However they are worded, all statements below give machine-learned estimates of the named method's results, not calculations or measurements. Some random noise has been added.

For an extra Li atom between lattice sites bound to the vacancy-dopant cluster Al2V in silicon (Si) (remark: all defects neutral), we find the ML-estimated hybrid DFT (HSE06) interstitial-to-cluster binding energy to be 1.16 eV.
Based on ML-estimated hybrid DFT (HSE06), the pair binding energy (energy cost of separating the pair) for neutral defects for the complex formed by a substitutional Ga atom and a C interstitial defect in α-Ge is estimated at 1.24 eV.
For Mo on Si's site next to interstitial Sc in diamond cubic Si (Fd-3m), ML-estimated hybrid DFT (HSE06) gives the E_b (energy cost of separating the pair) for neutral defects as 2.20 eV.
The sequential binding energy (energy with which the preformed neutral cluster holds one further neutral interstitial) for a single Zr interstitial held at a vacancy with two Te on neighbouring lattice sites in Si-I, according to ML-estimated hybrid DFT (HSE06), is 1.7 eV.
For an interface holding 10.3 C atoms per square nanometre between Ru(0001) and Zr-ended ZrB2(0001) (remark: not checked against measurements), the ML-estimated DFT (r2SCAN) relaxed work of separation is 5.1 J m-2.
As for the Rh(111)/tetragonal zirconia-type HfO2(001) boundary decorated with P at 13.1 atoms per nm² (remark: this method failed a lab check: a work of adhesion's change between two substrates), the relaxed film-substrate work of separation with ML-estimated r2SCAN+rVV10 comes out at about 0.4 J m-2.
Our ML-estimated DFT (r2SCAN) estimate of the interface segregation energy (lowest-energy interface site minus semiconductor bulk site) for the Ag interstitial at the interface between TiGe2 (C54) and Ge(111) (remark: an idealized interface) is about -1.59 eV.
System: the Au(111)/RhSi(001) interface after the addition of 3.7e14 S atoms per square centimetre (remark: not checked against measurements); functional: ML-estimated DFT (r2SCAN); work of separation (relaxed separated slabs minus the joined interface, per unit area, with the impurity on its preferred side): 0.5 J m-2.
The ML-estimated hybrid DFT (HSE06) number for the binding energy Eb for neutral defects (energy cost of separating the pair) of the Fe–P complex (Fe_i–P_As) in cubic boron arsenide is about 0.8 eV.
Note on YPb3 on Ge(001) with the Cu_i defect at the interface (remark: an idealized interface): interface segregation energy (referenced to the dopant inside the semiconductor, negative if the best interface site attracts it) with ML-estimated DFT (r2SCAN) is about -1.84 eV.
At the ML-estimated hybrid DFT (HSE06) level, the Eb for neutral pair from neutral constituents (energy released on pairing) for interstitial Cr next to interstitial N in diamond-cubic Ge (Fd-3m) is 2.5 eV.
The ML-estimated hybrid DFT (HSE06) value of the association energy (positive = bound) for neutral pair from neutral constituents for Mn_{Ge}–Nᵢ in zinc-blende SiGe (alloy in an ordered configuration) is 2.0 eV.
In ML-estimated DFT (r2SCAN), the segregation energy per dopant atom associated with an interstitial C atom at the interface between a-Ga0.7La0.3O1.5 and Si(001) (remark: an idealized interface; a learned potential made the glass) is -0.2 eV.
The ML-estimated hybrid DFT (HSE06) value of the binding energy of the complex (isolated defects minus complex) for neutral pair from neutral constituents for the C-Bi pair (CSe–BiSe) in 2H-tungsten(IV) selenide is 0.7 eV.
[ML-estimated r2SCAN+rVV10] The relaxed work of separation (impurity left on the energetically preferred surface) for the Au(001)/TaB(101) stack with 2.5e14 O atoms per square centimetre between the layers (remark: this method has passed no lab check, and failed one on pairs that react) is 2.35 J m-2.
If ML-estimated hybrid DFT (HSE06) is used for the V(C)–Cu(C) center in cubic diamond (C), the resulting association energy (> 0 is attractive) for neutral pair from neutral constituents is about 6.6 eV.
For a system consisting of an extra Ti atom between lattice sites held at the PV complex in Ge, the ML-estimated hybrid DFT (HSE06) incremental binding energy (separate cluster and interstitial minus the combined complex, all neutral) is 3.5 eV.
Method: ML-estimated DFT (r2SCAN); property: relaxed adhesion energy (work per area to split the interface, minimized over which surface keeps the impurity); structure: the Sb(0001)/TaN-ended ε-TaN-type TaN(11-21) junction incorporating 7.9e14 atoms/cm² of Mn (remark: not checked against measurements); value: 2.66 J m-2.
